Estimates from a network trained on simulations (not simulated directly).

We ran ML-r²SCAN on LuSc3C2S2 [P3m1] and found that its C11 is 256 GPa.

We ran ML-r²SCAN on Lu2MnVZn2SnN7 [I-42m] and found that its C11 is 249 GPa.

We ran ML-r²SCAN on TaCo2Sb [Ama2] and found that its C11 is 317 GPa.

When Li3GaO3 [C2/m] is calculated with ML-r²SCAN, the C11 is 149 GPa.

We ran ML-r2SCAN+U on MnSnF6 [R-3, no. 148] and found that its C11 is 30 GPa.

When Rb3SnNbSe7 [P-1, no. 2] is calculated with ML-r2SCAN+rVV10, the C11 is 35 GPa.

We ran ML-r²SCAN on Mn5Cu4N4O4 [P6_3/m, no. 176] and found that its C11 is 174 GPa.

We ran ML-r²SCAN on YSc2SnGe2Ir2Ru2 [P-3m1, no. 164] and found that its C11 is 280 GPa.